Crystal & Space group & Theory & Remark & Estimated energy gap [eV] \\
\hline
orthorhombic SrZr(AsO$_4$)(OH) & P2$_1$2$_1$2$_1$ & ML-r²SCAN & - & 4.6 \\
orthorhombic FeCoCuGe$_2$ & Pmma & ML-r²SCAN & - & 0.0 \\
tetragonal Ag$_3$NpF$_8$ & I4/mmm & ML-r²SCAN & - & 0.0 \\
monoclinic Ba$_{18}$Bi$_8$P$_5$ & C2/m & ML-r²SCAN & - & 0.0 \\
triclinic LaYPdZn & P$\bar{1}$ & ML-r²SCAN & - & 0.0 \\
hexagonal Gd$_6$IrSb$_2$ & P$\bar{6}$2m & ML-r²SCAN & - & 0.0 \\
rhombohedral Li$_3$TeS$_3$I & R3m & ML-r2SCAN+rVV10 & - & 2.5 \\
K2RbCrCl6 & Fm-3m & ML-r2SCAN+U+rVV10 & - & 3.0 \\
trigonal KFe$_3$AgPd$_4$O$_3$ & P$\bar{3}$m1 & ML-TASK & - & 0.0 \\
orthorhombic CsGdCr$_4$S$_8$ & Pmn2$_1$ & ML-r²SCAN & - & 1.3 \\
tetragonal DyRh2Si2 & I4/mmm, no. 139 & ML-r²SCAN & 4f levels left out & 0.0 \\
trigonal CaPbAl$_4$Si$_4$O$_{16}$ & P$\bar{3}$ & ML-r2SCAN+rVV10 & - & 5.0 \\
Y2MnIr4Si3 & P-4m2 & ML-r²SCAN & - & 0.0 \\
cubic Ca$_8$Pb$_4$S & F$\bar{4}$3m & ML-r2SCAN+rVV10 & - & 0.0 \\
triclinic Pr$_2$WB$_2$O$_9$ & P$\bar{1}$ & ML-r²SCAN & 4f levels left out & 3.9 \\
NbCuZnIn & Pmmm & ML-r²SCAN & - & 0.0 \\